TaZn4Ag4O11 (C2/m) by ML-DFT (r2SCAN) -> formation energy from the elements -1.21 eV per atom
K4Sr4Sb7As (Cm) by ML-DFT (r2SCAN) -> formation energy from the elements -0.86 eV per atom
Cu2In3 (P-3m1) by ML-DFT (r2SCAN) -> formation energy from the elements -0.01 eV per atom
Cu3Rh2TiO8 (I4/mmm) by ML-DFT (r2SCAN) -> formation energy from the elements -1.26 eV per atom
SiNb4O8 (P-4) by ML-r2SCAN+rVV10 -> formation energy from the elements -2.69 eV per atom
Nd14Cu2P6S7 (Pmmm) by ML-DFT (r2SCAN) -> formation energy from the elements -1.89 eV per atom
Sn2Te5 (R3m) by ML-DFT (r2SCAN) -> formation energy from the elements -0.10 eV per atom
ordered Mg0.8Hg0.2Te (P6_3mc) by ML-r2SCAN+rVV10 -> formation energy from the elements -0.84 eV per atom
Mg3Au4Sn (I4/mmm) by ML-DFT (r2SCAN) -> formation energy from the elements -0.43 eV per atom
Zr2Pd2SnGe (Pm) by ML-DFT (r2SCAN) -> formation energy from the elements -0.87 eV per atom
Ba2Mg3Pd3Pt2 (F-43m) by ML-DFT (r2SCAN) -> formation energy from the elements -0.63 eV per atom
Ba3PdZn3 (C2/m) by ML-DFT (r2SCAN) -> formation energy from the elements -0.32 eV per atom
SrLa2GeSb2O11 (P-62m) by ML-r2SCAN+rVV10 -> formation energy from the elements -2.62 eV per atom
Sr2PO3N (Pnma) by ML-r2SCAN+rVV10 -> formation energy from the elements -2.69 eV per atom
SbIOF6 (Pa-3) by ML-r2SCAN+rVV10 -> formation energy from the elements -1.84 eV per atom
Ra2Ac2O5 (Cmce) by ML-hybrid DFT (HSE06) -> formation energy from the elements -2.92 eV per atom